Values estimated by a neural network for known or invented materials (not calculations).

* Rh3Co6Se8 (R3m): ML-r²SCAN+rVV10 total magnetic moment per atom 0.001 μB per atom